| crystal | symmetry | system | method | defect formation energy [eV] |
|---|---|---|---|---|
| Ba2GeO6Ti | #221 | neutral O vacancy, in the oxygen-rich limit | ML-r2SCAN | 4.62 |
| antiperovskite GeOSr3 | #62 | neutral Ge vacancy, in the germanium-rich limit | ML-r2SCAN+rVV10 | 3.56 |
| YCu2As2O4Te2 | C2/m | neutral O vacancy, O-rich | ML-r2SCAN | 3.76 |
| Nb9W7Zn3 | #156 | neutral W vacancy, in the tungsten-rich limit | ML-r2SCAN | 2.74 |
| AlMg2NaSe4 | #31 | neutral Na vacancy, in the sodium-rich limit | ML-r2SCAN | 3.47 |
| La2Pt2Y3 | #12 | neutral La vacancy, in the lanthanum-rich limit | ML-r2SCAN | 1.98 |
| HfSb4Th3 | #65 | neutral Sb vacancy, in the antimony-rich limit | ML-r2SCAN | 3.54 |
| Sc2Sr | #74 | neutral Sc vacancy, in the scandium-rich limit | ML-r2SCAN | 1.19 |
| AgBa2SbTe | #194 | neutral Ag vacancy, in the silver-rich limit | ML-r2SCAN+rVV10 | 0.22 |
| Ta4FeN2 | Cmcm | neutral N vacancy, N-rich | ML-r2SCAN | 2.94 |
| LaNbO4 | Pnna | neutral O vacancy, O-rich | ML-r2SCAN | 5.99 |
| B6Li2Na3Nb5O24 | #2 | neutral O vacancy, in the oxygen-rich limit | ML-r2SCAN | 5.37 |
| NbPtSi | Pnma | neutral Nb vacancy, Nb-rich | ML-PBEsol | 1.88 |
| SrCrN2 | I-42d | neutral N vacancy, N-rich | ML-r2SCAN | 2.29 |
| barium nickelate (BaNiO3) | #167 | neutral O vacancy, in the oxygen-rich limit | ML-r2SCAN+U | 0.76 |
| N3ScTi5 | #31 | neutral N vacancy, in the nitrogen-rich limit | ML-r2SCAN | 4.62 |
| MgSe3Zr | #11 | neutral Se vacancy, in the selenium-rich limit | ML-r2SCAN+rVV10 | 3.18 |
| Ca6Ni4O16Ta | #4 | neutral Ni vacancy, in the nickel-rich limit | ML-r2SCAN | 4.93 |
| ErGaP4Sm2 | #176 | neutral Er vacancy, in the erbium-rich limit | ML-r2SCAN | 6.88 |
| CrGeRu2 | #31 | neutral Ge vacancy, in the germanium-rich limit | ML-r2SCAN | 2.70 |
| Cs3InS2 | #12 | neutral S vacancy, in the sulfur-rich limit | ML-r2SCAN+rVV10 | 3.59 |
| tin tungstate (SnWO4) | #109 | neutral Sn vacancy, in the tin-rich limit | ML-r2SCAN | -0.06 |
| InLiMg2Te4 | #121 | neutral Li vacancy, in the lithium-rich limit | ML-r2SCAN+rVV10 | 2.90 |
| CuGaLa | #62 | neutral La vacancy, in the lanthanum-rich limit | ML-r2SCAN | 2.72 |